Surrogate-model predictions

{"compound": "rock-salt MgO", "system": "Y on Mg's site next to Zr on Mg's site", "method": "ML-HSE06", "binding energy (attraction positive) for Y_Mg(0) + Zr_Mg(0) → Y_Mg–Zr_Mg(0) [eV]": 0.74}
{"compound": "θ-Al2O3", "system": "K on Al's site next to N on O's site", "method": "estimated HSE06", "defect-pair binding energy for K_Al(-2) + N_O(-1) → K_Al–N_O(-3) [eV]": -1.59}
{"compound": "diamond cubic Si", "system": "S substituting for Si and the Pd_Si substitutional defect side by side", "method": "ML-HSE06", "fixed-charge binding energy for Pd_Si(-1) + S_Si(+1) → Pd_Si–S_Si(0) [eV]": 1.72}
{"compound": "β-Si3N4", "space_group": "P63/m", "system": "substitutional Sn on the Si site adjacent to an interstitial Cr atom", "method": "ML-predicted HSE06", "charge-conserving binding energy for Sn_Si(-2) + Cr_i(+1) → Sn_Si–Cr_i(-1) [eV]": 2.31}
{"compound": "4H-SiC", "space_group": "P63mc", "system": "complex of substitutional N on the C sublattice and Ru replacing a C atom", "method": "surrogate HSE06", "binding energy (positive if they attract) (N_C(+1) + Ru_C(+4) → N_C–Ru_C(+5)) [eV]": -1.65}
{"compound": "argutite (GeO2)", "system": "interstitial Co atom in the first coordination shell of the Al-on-Ge substitution", "method": "surrogate HSE06", "binding energy (positive if they attract) (Fermi level at the valence band's top) [eV]": 1.39}
{"compound": "germanium", "system": "Ga replacing a Ge atom paired with a Na atom at an interstitial site", "method": "ML-predicted HSE06", "binding energy evaluated at the valence band's top [eV]": 0.4}
{"compound": "β-Ga2O3", "space_group": "C2/m", "system": "Ga at an interstitial site with one Cr atom in an interstitial position as its nearest neighbour", "method": "ML-estimated HSE06", "binding energy for Cr_i(+2) + Ga_i(+3) → Cr_i–Ga_i(+5) [eV]": -1.33}